Estimates, from a fitted model

For each compound: ML-estimated energy gap [eV]; ML-estimated modulus of compression [gigapascals]; ML-estimated volume per atom V₀ [Å^3]
Ba2FeOsO6 = 0.97 150 13.2
Mg2SiS3.2O0.8 = 4.70 66 18.4
Mg2Si0.4Ge0.6O4 = 6.66 130 10.3
ZrP3S6 (space group R-3) = 2.11 19 23
Zn2MoSeS7 (space group P21) = 1.98 25 23
KSiAsS5 = 2.65 18 25
NaCuSnO3 = 2.35 90 13.4
Cs2Mn3Sb2Se10 = 1.33 19 30
Zn2Tl4SO11 = 2.56 90 13.8
Sn0.8Pb0.2Cl2 = 3.68 27 27
Sn0.43Ca0.57Se = 1.21 46 27
Rb0.06K1.94ZnTe2 = 2.94 19 36
Hf0.3C0.7Cl4 (space group P2/c) = 4.86 7.7 27
Sr3Ga2As4 (space group Pnma) = 1.15 48 27
Sr2Nd3Sn3S9 = 1.78 54 25
ordered K0.5Na1.5Se = 2.51 24 27